| Crystal | Symmetry | Method | Result |
|---|---|---|---|
| NbVO₅ | Pnma | ML-r2SCAN+U | electronic permittivity 4.66 |
| SmAgUO₅ | Pca2₁ | ML-HSE06 | electronic permittivity 4.49 |
| magnesium metaphosphate (MgP₂O₆) | C2/m | ML-r²SCAN | electronic permittivity by r2SCAN 2.56 |
| copper aluminium ditelluride (CuAlTe₂) | P-4m2 | ML-r²SCAN | electronic permittivity by r2SCAN 8.5 |
| Ba₅OS₄ | I-4m2 | ML-r²SCAN | electronic permittivity 4.39 |
| SrCaMgCu₃P₁₃ | P-1 | ML-HSE06 | electronic permittivity 9.8 |
| Al₂VTe₄ | C2/m | ML-r²SCAN | electronic permittivity by r2SCAN 8.9 |
| KMg₄(PO₄)₃ | Pnnm | ML-r²SCAN | electronic permittivity 2.45 |
| Mg₁₁Al₂Se₁₂S₂ | Cm | ML-r²SCAN | electronic permittivity by r2SCAN 4.25 |
| BeAs₂O₆ | C2 | ML-HSE06 | electronic permittivity 2.86 |
| RaSr₂Hf₃Se₆S₃ | Pmn2₁ | ML-HSE06 | electronic permittivity 6.94 |
| Ag3NbSe4 | P-43m | ML-HSE06 | electronic permittivity 5.09 |
| MgGa₁₀O₁₆ | R3m | ML-HSE06 | electronic permittivity 3.55 |
| KTlHPO3 | C2 | ML-HSE06 | electronic permittivity 3.00 |
| Cs₂Li₂PaS₄ | C2/m | ML-HSE06 | electronic permittivity 4.17 |
| MgSc₄Al₆O₁₆ | P2/c | ML-HSE06 | electronic permittivity 3.19 |
| NaF₂PO₄·F₂O | Pna2₁ | ML-HSE06 | electronic permittivity 1.91 |
| NaAgP₂O₆ | P2₁/c | ML-r2SCANh | electronic permittivity 2.54 |
| SrZn₂As₂ | I4/mmm | ML-HSE06 | electronic permittivity 11.1 |
| Lu4Al2O9 | P21/c | ML-r²SCAN | electronic permittivity by r2SCAN 3.46 |
| dirubidium telluride (Rb₂Te) | Pnma | ML-HSEsol | electronic permittivity 3.68 |
| Mg₃Ru₂O₉ | P-1 | ML-r²SCAN | electronic permittivity 5.97 |
| Rb₃Co₃P₃WO₁₄ | Pnma | ML-HSE06 | electronic permittivity 2.91 |
| MnPt₃O₆ | Cmmm | ML-r²SCAN | electronic permittivity by r2SCAN 11.1 |